Values estimated by a neural network for possibly hypothetical materials (not calculations):

We ran ML-r2SCAN meta-GGA on B2Co2Ho (space group #139) and found that its rms Fermi velocity is 5.63 ×10⁵ m/s.
When Ag8LaZn4 (space group #139) is calculated with ML-r2SCAN meta-GGA, the rms Fermi velocity is 6.91 ×10⁵ m/s.
When AgCoScSr (space group #160) is calculated with ML-r2SCAN meta-GGA, the rms Fermi velocity is 3.60 ×10⁵ m/s.
We ran ML-r2SCAN meta-GGA on CaPt2Ru2Sr6W2 (space group #8) and found that its rms Fermi velocity is 3.51 ×10⁵ m/s.
When PdRu5Sc6 (space group #71) is calculated with ML-r2SCAN meta-GGA, the rms Fermi velocity is 6.31 ×10⁵ m/s.
When Cu2GaTe3 (space group #9) is calculated with ML-r²SCAN+rVV10, the rms Fermi velocity is 4.85 ×10⁵ m/s.
We ran ML-r2SCAN meta-GGA on AlCo4S8 (space group #216) and found that its rms Fermi velocity is 1.07 ×10⁵ m/s.
When Ca2Zn (space group #123) is calculated with ML-r2SCAN meta-GGA, the rms Fermi velocity is 5.71 ×10⁵ m/s.
We ran ML-r2SCAN meta-GGA on AlMg2Zn8 (space group #123) and found that its rms Fermi velocity is 11.9 ×10⁵ m/s.
We ran ML-r2SCAN meta-GGA on Ag4As4Ca3Cu (space group #2) and found that its rms Fermi velocity is 4.38 ×10⁵ m/s.
We ran ML-r2SCAN meta-GGA on AgCr4MgTe8 (space group #216) and found that its rms Fermi velocity is 3.22 ×10⁵ m/s.
We ran ML-r²SCAN+rVV10 on Ni2PdSe3 (space group #11) and found that its rms Fermi velocity is 2.89 ×10⁵ m/s.
We ran ML-r2SCAN meta-GGA on AgAlRb2 (space group #123) and found that its rms Fermi velocity is 5.33 ×10⁵ m/s.
When Al8Pt3Sc3 (space group #12) is calculated with ML-r2SCAN meta-GGA, the rms Fermi velocity is 4.13 ×10⁵ m/s.
We ran ML-r2SCAN meta-GGA on Mg28NiSc10Y7Zn (space group #1) and found that its rms Fermi velocity is 2.25 ×10⁵ m/s.
We ran ML-r2SCAN meta-GGA on Ba12P6Pd16PtRh (space group #160) and found that its rms Fermi velocity is 2.72 ×10⁵ m/s.
We ran ML-r2SCAN meta-GGA on Po2Sc4SiSn (space group #119) and found that its rms Fermi velocity is 4.32 ×10⁵ m/s.
We ran ML-r2SCAN meta-GGA on Al11Fe6Ti4Zr2 (space group #183) and found that its rms Fermi velocity is 1.74 ×10⁵ m/s.
When As3Fe8GeSn3Zn (space group #107) is calculated with ML-r2SCAN meta-GGA, the rms Fermi velocity is 3.11 ×10⁵ m/s.
When As8Ca4Mg3Pd3Te2 (space group #194) is calculated with ML-r2SCAN meta-GGA, the rms Fermi velocity is 5.04 ×10⁵ m/s.
We ran ML-r2SCAN meta-GGA on Ac8Bi2N8Sn2TiY3 (space group #156) and found that its rms Fermi velocity is 4.27 ×10⁵ m/s.
We ran ML-r2SCAN meta-GGA on Ir4Ru3W (space group #47) and found that its rms Fermi velocity is 5.79 ×10⁵ m/s.
We ran ML-r2SCAN meta-GGA on Mg8Ti2Re5Tc5 (space group I4/mmm) and found that its rms Fermi velocity is 3.65 ×10⁵ m/s.
When CuIrNi2 (space group #1) is calculated with ML-r2SCAN meta-GGA, the rms Fermi velocity is 2.27 ×10⁵ m/s.